Surrogate-model predictions

Calculations on V_O-mediated N_O diffusion in monoclinic HfO₂ (q = +1) with estimated r²SCAN yield a migration barrier of 2.26 eV.
Calculations on Be on Zr's site next to Ga on Zr's site in monoclinic ZrO2 in P21/c with ML-predicted HSE yield a binding energy (positive if they attract) (Fermi level at the host's own trapped hole's level) of 0.7 eV.
With ML-estimated HSE, we obtain for V_O-mediated Se_O diffusion in θ-Al₂O₃ (q = +2) a migration barrier of 3.23 eV.
Calculations on interstitial vanadium diffusion in α-quartz SiO₂ (q = +3) with estimated r²SCAN yield a migration barrier of 0.56 eV.
With ML-predicted HSE, we obtain for a vanadium atom occupying a carbon lattice site neighboring the vanadium interstitial in 4H-SiC in P6₃mc, hexagonal a binding energy (positive if they attract) (vanadium_C(+1) + vanadium_i(+2) → vanadium_C–vanadium_i(+3)) of 0.16 eV.